{"compound": "triclinic Be4 K1 Mg4 Rb1 Sb6", "space_group": "P-1, triclinic", "method": "ML-HSE06", "predicted band-gap energy [eV]": 1.16}
{"compound": "trigonal Fe1 La15 Na3 S1 Te24", "space_group": "P3, trigonal", "method": "ML-HSE06", "predicted band-gap energy [eV]": 1.66}
{"compound": "tetragonal O3 Sc1 Tl1", "space_group": "P4_2/m, tetragonal", "method": "ML-HSE06", "predicted band-gap energy [eV]": 2.48}
{"compound": "MnSn2MoO10", "space_group": "P21/c", "method": "ML-HSE06", "predicted band-gap energy [eV]": 2.05}